Estimated by a model fitted to DFT

surrogate DFT-r2SCAN run on AlN (space group P63mc), Sr migration by the vacancy mechanism, wurtzite, on Al's site, paired with a vacancy of Al, charge -4 finished: migration barrier = 2.93 eV
ML-predicted DFT-r2SCAN run on Si, diffusion of interstitial silver, q = +2 finished: migration barrier = 0.47 eV